Properties predicted by machine learning for materials that may not exist (not calculations)

- melt-quenched amorphous Ge–Sb–Te (8 at.% Ge, 8 at.% Sb and 84 at.% Te): ML-r2SCAN with HSE06's shift (remark: a learned potential made the glass; this method failed a lab check) estimated Tauc gap 0.51 eV